Estimates for ideal, clean interfaces

When I-4 Cu2ZnSnS4(001) on Fm-3m BaO(100) is calculated with ML-estimated r2SCAN+rVV10, the interface separation energy is 1.19 J/m2. We ran ML-estimated r2SCAN+rVV10 on CoAl(110) on HfIr$_{3}$(111) and found that its interface separation energy is 4.75 J/m2. We ran ML-estimated r2SCAN+rVV10 on HgPo(110) on CuAl$_{2}$(110) and found that its interface separation energy is 1.36 J/m2. When Ta$_{5}$Ge$_{3}$(101) on Ti$_{3}$Al(0001) is calculated with ML-estimated r2SCAN+rVV10, the interface separation energy is 4.25 J/m2. When F-43m LuNiSb(110) on I-42d AgGaTe2(110) is calculated with ML-estimated r2SCAN+rVV10, the interface separation energy is 1.74 J/m2. When LaPd$_{3}$(100) on As$_{2}$Se$_{3}$(010) is calculated with ML-estimated r2SCAN+rVV10 (remark: this method failed a lab check: work of separation), the interface separation energy is 1.64 J/m2. We ran ML-estimated r2SCAN+rVV10 on Ta$_{2}$Se$_{3}$(10-1) on Si$_{2}$N$_{2}$O(110) (remark: this method failed a lab check: work of separation) and found that its interface separation energy is 0.56 J/m2. When YB$_{2}$(10-11) on Al(110) is calculated with ML-estimated r2SCAN+rVV10, the interface separation energy is 2.38 J/m2. When CoGa$_{3}$(001) on cubic GeTe(100) is calculated with ML-estimated r2SCAN+rVV10 (remark: this method failed a lab check: work of separation), the interface separation energy is 1.57 J/m2. When c-BN(100) on SrCl$_{2}$(111) is calculated with ML-estimated r2SCAN+rVV10, the interface separation energy is 0.27 J/m2. We ran ML-estimated r2SCAN+rVV10 on PrCd(100) on PaAs$_{2}$(001) and found that its interface separation energy is 2.17 J/m2. We ran ML-estimated r2SCAN+rVV10 on PbSe(110) on BiAlO$_{3}$(11-20) and found that its interface separation energy is 0.73 J/m2. When SrGa$_{4}$O$_{7}$(001) on PbTe(110) is calculated with ML-estimated r2SCAN+rVV10, the interface separation energy is 0.94 J/m2. When Na(110) on ZnSb$_{2}$O$_{6}$(100) is calculated with ML-estimated r2SCAN+rVV10 (remark: this method failed a lab check: work of separation), the interface separation energy is 2.15 J/m2. We ran ML-estimated r2SCAN+rVV10 on YRh$_{2}$(111) on CaAg(010) and found that its interface separation energy is 2.25 J/m2. When SrF$_{2}$(110) on orthorhombic CsPbBr$_{3}$(010) is calculated with ML-estimated r2SCAN+rVV10, the interface separation energy is 0.5 J/m2. We ran ML-estimated r2SCAN+rVV10 on Sm(0001) on KO(111) (remark: this method failed a lab check: work of separation) and found that its interface separation energy is 0.42 J/m2. When Pnna GeAsSe(001) on R-3c InF3(10-14) is calculated with ML-estimated r2SCAN+rVV10, the interface separation energy is 0.37 J/m2. We ran ML-estimated r2SCAN+rVV10 on Pm-3m ErMg(111) on Pm-3m YbPd(110) and found that its interface separation energy is 2.28 J/m2. We ran ML-estimated r2SCAN+rVV10 on AlB2-type YSi$_{2}$(11-20) on tetragonal PbTiO$_{3}$(100) (remark: this method failed a lab check: work of separation) and found that its interface separation energy is 1.53 J/m2. When the interface between Ca(001) and β-NaFeO2-type MgSiN$_{2}$(100) is calculated with ML-estimated r2SCAN+rVV10 (remark: this method failed its lab check), the work of interfacial separation per unit area is 1.77 J/m2. We ran ML-estimated r2SCAN+rVV10 on Li(100) on Ca$_{2}$Sn(100) (remark: this method failed a lab check: work of separation) and found that its interface separation energy is 0.97 J/m2. When trigonal GeO$_{2}$(10-11) on Sc$_{4}$C$_{3}$(110) is calculated with ML-estimated r2SCAN+rVV10, the interface separation energy is 3.58 J/m2. When P-6m2 NbN(10-10) on Pm-3m NiAl(110) is calculated with ML-estimated r2SCAN+rVV10, the interface separation energy is 2.31 J/m2.